Rough figures, taken from calculations and perturbed at random

alpha-Al2O3, F_O-Zr_Al pair / approximate HSE06 / 0/-1 transition level relative to the CBM (downward): 1.62 eV
bixbyite Y2O3, Ge atom occupying an Y site / approximate HSE06 (remark: some electrons of Ge_Y(-2) may be the host's own; some electrons of Ge_Y(-3) may be the host's own) / -2/-3 transition level relative to the CBM (downward): 0.48 eV
zinc-blende GaAs, Ga monovacancy next to the Mg-on-Ga substitution / approximate HSE06 (remark: Mg_Ga–v_Ga(0) can rearrange into a lower defect; the host may rearrange around Mg_Ga–v_Ga(0); Mg_Ga–v_Ga can rearrange into a lower defect) / CBM-referenced depth of ε(0/-2): 0.78 eV
crystalline InGaZnO4, with Ga and Zn ordered in rows, Li substituting for Zn next to a vacancy left by a missing Zn atom / approximate HSE06 / CBM-referenced depth of ε(-2/-3): 1.21 eV